Rough figures, taken from calculations and perturbed at random

formula  symmetry  system  theory  remark  result
HfO2  Pca21, No. 29  Y–C complex (Y_Hf–C_O)  approximate hybrid DFT (HSE06)  -  complex binding energy for neutral defects (energy cost of separating the pair) 3.48 eV
α-Al2O3  R-3c  Ga on Al's site next to a vacancy of Al  approximate hybrid DFT (HSE06)  Ga_Al–v_Al can rearrange into a lower defect; v_Al can rearrange into a lower defect  complex binding energy for Ga_Al[0] + v_Al[2−] ⇌ (Ga_Al–v_Al)[2−] (energy cost of separating the pair) -0.35 eV
ZrO2  P21/c, No. 14  Be hopping between interstitial positions, monoclinic, q = +2  approximate DFT (r2SCAN)  -  ΔEm ([0 0 1] direction) 0.38 eV